ML estimates for materials that may not exist (not simulated directly)

Mg3CdTe4 [I-42m], (001) surface; ML-r²SCAN+rVV10; surface energy 0.58 J/m²
O8H4N2 [Pmn21]; ML-r²SCAN+rVV10; CBM effective mass 10.8 m_0
amorphous Hf57Zr33Ge10 oxide; ML-DFT (r2SCAN) (remark: a learned potential made the glass); static dielectric constant 19.4
Ti3PbB [Pm-3m]; ML-DFT (r2SCAN); shear elastic modulus 80 GPa
Ta3MnC6N2 [P63/mmc], vacancy-mediated C self-diffusion, path: the easiest; ML-r²SCAN on a learned potential's paths; barrier height for migration 1.91 eV
germanium-arsenic-antimony-selenium glass (16 at.% Ge, 18 at.% As, 21 at.% Sb and 45 at.% Se); ML-r²SCAN with HSE06's shift (remark: a learned potential made the glass; this method failed a lab check); predicted E_Tauc 1.04 eV
Tl(0001) on Zr-ended CaZrO3(010) (orthorhombic perovskite structure); ML-r²SCAN+rVV10 with HSE06 band edges; Schottky barrier Φ_n 1.99 eV
1L GaTe in contact with Ag(111); ML-r²SCAN+rVV10; unrelaxed separation energy per unit area 0.62 J/m²
amorphous SiO2/HfO2 with an oxide layer of 75% Sn and 25% Sr; ML-DFT (r2SCAN) (remark: a learned potential made the glass; this method failed a lab check; the HfO2 is largely crystalline); shift in threshold voltage -0.348 V
Mg2ZrIr3 [Cmmm], (010) surface; ML-DFT (r2SCAN); surface energy 2.05 J/m²
Y3AlN4 [Cm], neutral Y-site vacancy (V_Y), Y-rich conditions; ML-DFT (r2SCAN); defect formation energy 7.67 eV
Fm-3m Rb2SnCl6(100) on F-43m BAs(100); ML-r²SCAN+rVV10 with HSE06 band edges; VBO (Rb2SnCl6 − BAs) -2.09 eV
NaInSn3Se2S6 [P-3m1], Sn-site vacancy (V_Sn); ML-r²SCAN+rVV10 with HSE06 band edges (remark: further charges may be stable); acceptor ionization energy (0/-1) 1.61 eV
Si30.8Al5.4O51.6N12.1 glass; ML-r²SCAN with HSE06's shift (remark: a learned potential made the glass; this method failed a lab check); predicted E_Tauc 5.97 eV
SrNi4O8 [R-3m]; ML-r²SCAN+U; bulk modulus B_0 102 GPa
MgCrO4 [Cmcm], (012) surface; ML-r²SCAN+U; surface energy 0.59 J/m²